Estimates, from a fitted model

# ML-estimated room-temperature thermal conductivity [W/(m K)]; ML-estimated melting temperature T_m [K]
Fe2Sn10P: 8.5 732
Al4Hg11P4Br16: 0.403 576
Sr2ZnAs2: 1.52 1540
Co4I6O: 1.46 757
Mg2Ge0.33Si0.67: 3.98 1349
Tb2ZnSeO6: 1.57 1514
PrBiSe2O: 1.40 1417
Sn0.8Ge0.2Se: 0.83 896